ML-r2SCAN predicts that Zr6CsTe8 (space group Pmm2) has a crystallographic density Dx of 6.34 g cm⁻³.
ML-r2SCAN gives N2V3Cu (space group R-3m) a crystallographic density Dx of 6.62 g cm⁻³.